Estimated by a model fitted to DFT

{"formula": "cubic FeNi3(110)/orthorhombic trinickel boride (010) stack", "xc": "estimated r²SCAN+rVV10", "work of separation (WoS) [J/m2]": 4.7}